Estimates, from a fitted model

# ML-estimated cell parameter a [angstroms]; ML-estimated atomic volume [Å³]; ML-estimated bulk modulus [GPa]; ML-estimated highest optical phonon frequency [cm⁻¹]; ML-estimated energy of formation [eV/atom]
Al0.1Ga0.9P (P63mc): 4.227 20.3 90 434 -0.55
Mo6Tl5CuSe27 (P31c): 9.45 26.7 21 352 -0.33
NdMn2SiGe (I4/mmm): 4.060 17.50 100 365 -0.59
LiLaSn (F-43m): 6.42 27.0 48 262 -0.73
Zr3S2 (I4/mmm): 3.739 19.11 120 334 -1.47
BaB2Pt3 (P6/mmm): 5.605 15.32 160 596 -0.54
K3Cr2Br9 (P6_3/mmc): 7.36 30.1 15 280 -1.45
MgIrF6 (R-3): 5.102 12.69 23 662 -2.45